# Approximate values from a learned model for materials that may not exist (not simulated directly)

ML-r2SCAN+rVV10 run on N₂₂H₁₈O₆ (P4₂/nmc) finished: estimated least direct gap slope with log volume = 1.0 eV
ML-DFT (r2SCAN) run on Rb4KReO6 (P41212) finished: estimated least direct gap slope with log volume = -1.5 eV